Predictions of a model fitted to DFT for materials that may not exist (not first-principles results)

1. Al3Hf2O14SbSr3 (No. 150): ML-r2SCAN meta-GGA estimated direct band gap with SOC 4.97 eV
2. Na2ZrTeO2 (Cm): ML-r2SCAN+rVV10 estimated direct band gap with SOC 2.22 eV
3. PdSSe (No. 156): ML-r2SCAN+rVV10 estimated direct band gap with SOC 0.52 eV
4. Br30HfK2Mg3Sr9 (No. 21): ML-HSE06 hybrid DFT estimated direct band gap with SOC 4.36 eV
5. Cl8H2InTl (No. 62): ML-r2SCAN+rVV10 estimated direct band gap with SOC 2.38 eV
6. AgPaO3 (silver protactinium oxide) (No. 148): ML-r2SCAN meta-GGA estimated direct band gap with SOC 2.47 eV
7. Fr2KScI6 (francium potassium scandium iodide) (No. 225): ML-r2SCAN+rVV10 estimated direct band gap with SOC 2.59 eV
8. F40K6Te3Zn4Zr2 (No. 2): ML-HSE06 hybrid DFT estimated direct band gap with SOC 5.79 eV